# Surrogate-model predictions (not simulated directly)

Q: What does ML-r2SCAN with HSE06 band edges give for PtAl2 on Ga2AsSb(110) (remark: this method failed a lab check)?
A: The n-type Schottky barrier is 0.15 eV.

Task: estimate the ML-r2SCAN+rVV10 result for PdSbSe₄ [P2/m].
Answer: intraband plasma frequency 2.85 eV

Task: estimate the ML-r2SCAN+rVV10 result for non-crystalline 78Al₂O₃–22Ga₂O₃ (mol%) (remark: a learned potential made the glass).
Answer: ΔEf -2.94 eV per atom

Task: estimate the ML-r2SCAN meta-GGA result for Zr₃SiSn₂ [P3m1].
Answer: predicted energy gap 0.00 eV